Surrogate-model predictions

ML-predicted r2SCAN+rVV10 gives tetragonal AgGaTe₂(103) covered by tetragonal CdZnTe₂(100) [zincblende (110)] a work of interfacial separation of 0.32 J/m2. ML-predicted r2SCAN+rVV10 predicts that Pnma LaFeO3(100) on F-43m CdSe(110) has a work of interfacial separation of 0.69 J/m2. ML-predicted r2SCAN+rVV10 gives trigonal Zr₅Te₆(101̄1) covered by monoclinic CoGe(001) a work of interfacial separation of 1.99 J/m2. ML-predicted r2SCAN+rVV10 predicts that trigonal CaMg₂Bi₂(0001) covered by tetragonal Ni₂B(110) (remark: this method failed a lab check: work of separation) has a work of interfacial separation of 2.59 J/m2. ML-predicted r2SCAN+rVV10 gives rhombohedral B₆P(101̄1) covered by orthorhombic GaO₂H(100) a work of interfacial separation of 3.08 J/m2. ML-predicted r2SCAN+rVV10 gives the interface between Pd(001) and Al₂SiO₅(101) (remark: this method failed a lab check: a work of adhesion's change between two substrates) a work of separation (WoS) of 1.03 J/m2. ML-predicted r2SCAN+rVV10 predicts that tetragonal TeO₂(101) covered by cubic AgI(100) has a work of interfacial separation of 0.37 J/m2. ML-predicted r2SCAN+rVV10 gives trigonal Ti₆O(101̄0) covered by cubic Ir(111) a work of interfacial separation of 5.71 J/m2. ML-predicted r2SCAN+rVV10 gives cubic VTc(111) covered by tetragonal CrO₂(100) a work of interfacial separation of 3.19 J/m2. ML-predicted r2SCAN+rVV10 predicts that tetragonal AlInAs₂(100) [zincblende (110)] covered by tetragonal CuGaS₂(101) has a work of interfacial separation of 0.9 J/m2. ML-predicted r2SCAN+rVV10 predicts that P-3m1 ZrTe2(0001) on R-3m CuInO2(01-12) (remark: this method failed a lab check: work of separation) has a work of interfacial separation of 0.51 J/m2. ML-predicted r2SCAN+rVV10 predicts that orthorhombic SrRuO₃(010) covered by cubic Ir(111) has a work of interfacial separation of 2.58 J/m2.